{"formula": "BiSc0.5Lu0.5O3/KNbO3 heterojunction on PrScO3(001)", "xc": "an ML model of a dielectric-dependent hybrid+SOC", "remark": "this method failed a lab check", "CBM of KNbO3 relative to BiSc0.5Lu0.5O3 [eV]": -1.40}
{"formula": "amorphous SiO2/HfO2 with an oxide layer of 75% Lu and 25% Mo", "xc": "ML-r2SCAN meta-GGA", "remark": "a learned potential made the glass; this method failed a lab check; the HfO2 is largely crystalline", "gate threshold voltage shift [V]": -0.153}
{"formula": "1:2 ordered perovskite barium magnesium tantalate (01-12)", "xc": "an ML model of the study of adsorption in HSE06+D4 (starting from r2SCAN's structures)", "HSE06-D4 adsorption energy of OH [eV]": 1.43}
{"formula": "LaRh (010)/SrTa2O6 (001)", "xc": "ML-r2SCAN+rVV10", "remark": "this method failed a lab check", "ideal work of separation [J/m^2]": 1.35}
{"formula": "monoclinic Ca2RuSbO6", "sg": "P21/c", "xc": "ML-r2SCAN meta-GGA", "effective mass of electrons [m0]": 8.7}
{"formula": "orthorhombic La3YTi4Al4O20", "sg": "Pbam", "xc": "ML-r2SCAN meta-GGA", "effective mass of electrons [m0]": 2.28}
{"formula": "orthorhombic Y3CaCu8", "sg": "Pmm2", "xc": "ML-r2SCAN meta-GGA", "K0 [GPa]": 81}
{"formula": "Mg3N2", "sg": "Ia-3", "xc": "ML-r2SCAN meta-GGA", "mean linear CTE at room temperature [×10⁻⁶ K⁻¹]": 8.6}
{"formula": "Cu6O7", "sg": "P-1", "xc": "ML-r2SCAN meta-GGA", "shear modulus G [GPa]": 32.3}
{"formula": "monoclinic Sr3PdFe10O20", "sg": "C2/m", "xc": "ML-HSE06 hybrid DFT", "ε_inf": 4.84}
{"formula": "rhombohedral Mg6CaHf(BO3)6", "sg": "R-3", "case": "Hf monovacancy, in the growth that favours it most", "xc": "ML-r2SCAN with HSE06 band edges", "remark": "further charges may be stable", "formation energy (EF = Eg/2) [eV]": 2.05}
{"formula": "Ca2LaHg3", "sg": "Cmmm", "case": "(110) surface", "xc": "ML-r2SCAN meta-GGA", "surface energy [J/m^2]": 0.77}
{"formula": "Pd4N2S", "sg": "Cmcm", "xc": "ML-r2SCAN meta-GGA", "remark": "without LO-TO splitting", "top zone-centre optical mode [cm⁻¹]": 802}
{"formula": "tetragonal Th2FeCuC", "sg": "P4/mmm", "xc": "ML-r2SCAN meta-GGA", "ωp [eV]": 3.40}
{"formula": "monoclinic Ra2Sr6SnHgF22", "sg": "C2/c", "case": "interstitial F", "xc": "ML-HSE06 hybrid DFT", "remark": "further charges may be stable", "donor level (0/+1) above Ev [eV]": 0.77}
{"formula": "tetragonal K3Ce2NbTe8Se2", "sg": "P4/nbm", "xc": "ML-r2SCAN+rVV10", "remark": "without LO-TO splitting", "top zone-centre optical mode [cm⁻¹]": 246}
{"formula": "orthorhombic Ca5Zn3Ga5Ir4", "sg": "Cmm2", "xc": "ML-r2SCAN, quasi-harmonic to first order", "r²SCAN orientation-averaged coefficient of linear thermal expansion at room temperature [×10⁻⁶ K⁻¹]": 13.0}
{"formula": "melt-quenched amorphous Nb0.73Ge0.27O1.96N0.27", "xc": "ML-r2SCAN with HSE06's shift", "remark": "a learned potential made the glass; this method failed a lab check", "estimated Tauc bandgap Eg [eV]": 3.74}
{"formula": "amorphous Si63Al24B13 oxide", "xc": "ML-r2SCAN with HSE06's shift", "remark": "a learned potential made the glass; this method failed a lab check", "estimated Tauc bandgap Eg [eV]": 6.99}
{"formula": "CaZrGeO5", "sg": "P-1", "case": "neutral O vacancy, O-rich", "xc": "ML-r2SCAN meta-GGA", "formation energy [eV]": 3.78}
{"formula": "monoclinic Zn2Si2AsP3", "sg": "C2", "case": "As on the P site, in the growth that favours it most", "xc": "ML-r2SCAN with HSE06 band edges", "remark": "further charges may be stable", "formation energy (EF = Eg/2) [eV]": -0.01}
{"formula": "orthorhombic Tb2Zn17Fe2Co8Cu2", "sg": "Amm2", "xc": "ML-r2SCAN meta-GGA", "ΔHf [eV/atom]": -0.11}
{"formula": "tetragonal RaVTePO8", "sg": "P-42m", "xc": "ML-r2SCAN meta-GGA", "effective mass of electrons [m0]": 5.1}
{"formula": "melt-quenched amorphous Zr27Si48N25 (at.%, 3.372 g/cc)", "xc": "ML-r2SCAN+rVV10", "remark": "a learned potential made the glass", "formation energy [eV/atom]": -0.45}
{"formula": "TiSi/SiGe (110) stack", "xc": "ML-r2SCAN meta-GGA", "areal energy density of the interface [J/m^2]": 1.42}
{"formula": "Lu on ZnO(0001)", "xc": "ML-r2SCAN with HSE06 band edges", "remark": "this method failed a lab check", "n-SBH [eV]": 0.14}
{"formula": "melt-quenched amorphous Mg45C28N10H17 (at.%, 2.263 g/cc)", "xc": "ML-r2SCAN meta-GGA", "remark": "a learned potential made the glass", "static dielectric constant": 11.7}
{"formula": "monoclinic Li5CoO4", "sg": "P2/c", "case": "Co on the Li site", "xc": "ML-HSE06 hybrid DFT", "remark": "further charges may be stable", "acceptor level (−1/0) above Ev [eV]": 3.72}
{"formula": "In0.1875Al0.0625Ga0.75As/In0.625Al0.375P heterojunction on GaAs(001)", "xc": "ML-HSE06+SOC", "remark": "this method failed a lab check", "VBM of In0.1875Al0.0625Ga0.75As relative to In0.625Al0.375P [eV]": 0.66}
{"formula": "Pt(001) on MoB(110) (α-MoB structure)", "xc": "ML-r2SCAN+rVV10", "remark": "this method failed a lab check", "ideal work of separation [J/m^2]": 4.48}
{"formula": "tetragonal La2ScPd2", "sg": "P4/mbm", "xc": "ML-r2SCAN meta-GGA", "estimated band gap [eV]": 0.00}
{"formula": "La6Sb5As", "sg": "C2/m", "xc": "ML-HSE06 hybrid DFT", "estimated band gap [eV]": 0.00}